Approximate values from a learned model for known or invented materials.

compound & space group & system & functional & remark & result \\
\hline
CuGaNi2 & P-3 & - & ML-r2SCAN meta-GGA & - & E_f -0.21 eV atom⁻¹ \\
P4PtO12 & P4/nmm & - & ML-r2SCAN meta-GGA & - & E_f -1.80 eV atom⁻¹ \\
BaCd3Te4 (101) & I-42m & - & ML-RPBE & - & ΔE_OH* (RPBE) 0.76 eV \\
amorphous germanium-antimony-selenium-sulfur (15 at.% Ge, 27 at.% Sb, 10 at.% Se and 48 at.% S) & - & - & ML-r2SCAN with HSE06's shift & a learned potential made the glass; this method failed a lab check & estimated optical band gap (Tauc) 1.63 eV \\
PtSb2Sr4 & I-42d & - & an ML model of an optimally tuned hybrid with spin-orbit coupling & - & estimated E_gap 1.18 eV \\
Au3Mg2 (001) & I4/mmm & - & ML-RPBE & - & RPBE adsorption energy of N 1.90 eV \\
junction between GaN and Mg0.375Cd0.0625Zn0.5625O, strained to Cd0.125Zn0.875O (0001) & - & - & ML-HSE06 with spin–orbit coupling & this method failed a lab check & conduction band offset Ec(Mg0.375Cd0.0625Zn0.5625O) − Ec(GaN) 0.06 eV \\
OsMn & Cmme & (111) surface & ML-r2SCAN meta-GGA & - & WF 4.73 eV \\
a-Si21.1Al9.4Zr7.1O46.2N16.2 & - & - & ML-r2SCAN+rVV10 & a learned potential made the glass & mass density 3.30 g/cc \\
Fm-3m ZrN(100) grown on I-42m Ag2ZnSnS4(001) & - & - & ML-r2SCAN+rVV10 & this method failed a lab check & work of interfacial separation 1.39 J m-2 \\
Au8Ga2Si & Cm & - & ML-HSE06 hybrid DFT & - & estimated E_gap 0.00 eV \\
ordered BeSe0.5S0.5 (010) & Pmn21 & - & ML-r2SCAN+rVV10 & - & valence band maximum below the vacuum level 6.40 eV \\
Pr2PCl & P63/mmc & - & ML-r2SCAN meta-GGA & - & electron-phonon resistivity at 300 K 36.5 μΩ cm \\
BaF6GaLi & P312 & - & ML-r2SCAN meta-GGA & - & mh* 12.6 m0 \\
AlNi2Te & P4/nmm & - & ML-r2SCAN+rVV10 & - & E_f -0.40 eV atom⁻¹ \\
amorphous germanium-selenium (47 at.% Ge and 53 at.% Se) & - & - & ML-r2SCAN+D3 & a learned potential made the glass & estimated band gap Eg excluding band-tail states 1.55 eV \\